## triclinic K₃Sb₄O₁₃Ga (P-1)
ML-r2SCAN results
cohesive energy including spin-orbit coupling: 4.20 eV/atom

## Pb2PaSr6 (Immm)
ML-r2SCAN results
reflectivity at 633 nm: 47.0 %